Estimates, from a fitted model

For each compound: ML-estimated atomic volume [Å³]; ML-estimated formation enthalpy [eV/atom]; ML-estimated shear modulus [GPa]; ML-estimated thermal conductivity [W/(m K)]; ML-estimated elastic modulus E [GPa]
Na₂CaVP₂N₉: 12.79 -0.58 40.2 3.37 103
NaEr₀.₂Y₀.₈S₂: 22.4 -2.1 31.8 3.09 77
Na2BaCuN6O12: 13.05 -0.8 12.9 1.53 33.4
DyCoOs₂ClO₆ (P2₁/c): 14.02 -1.8 39.3 3.22 105
PdH₁₆IN₂ClO₆: 10.41 -0.75 8.4 1.37 21.6
Nd₅Ti₂AgS₅O₇: 16.83 -2.9 48.6 1.55 126
SrH2C6N2O6: 11.64 -0.9 13.6 2.07 35.1
Sr₃Re₇O₂₆: 16.08 -2.0 17.6 2.02 44.1
CsCrH₄C₄O₁₀: 12.92 -1.4 13.0 1.77 32.2
EuIF: 25.5 -3.1 17.2 1.35 43.6
H4Sb5Se10N: 23.1 -0.17 10.4 0.81 26.2
AgPt₀.₆Au₂.₄ (Pm3̄m): 16.54 -0.04 38.5 149 108
SrCo₂Ga(PO₄)₃ (Imma): 11.72 -2.4 53 2.24 132
Co₃Bi₄(OF)₆: 13.48 -1.8 39.0 1.59 99
Yb2ZnSe4: 25.8 -1.6 22.6 1.72 60
Yb₂Mo₂S₂O₁₃: 14.24 -2.3 27.8 2.60 72
Ti₉Co₁₈Ni₂C₈: 10.57 -0.42 91 6.7 238
Sr₄Br₂N₃: 23.7 -1.5 23.7 1.89 60
RbH₃S₂O₆: 13.46 -1.3 8.4 1.21 21.4
Sr4Nd4Cu3PtO15: 13.74 -2.6 55 1.76 145
GaP3N3Br3Cl6: 26.4 -0.71 6.3 1.17 16.0
AgHF: 11.48 -0.9 12.8 5.6 34.6
CsEuV₄O₁₂ (C2/c): 15.68 -2.7 26.0 2.17 68
RbErF₄: 16.92 -4.0 22.4 2.17 57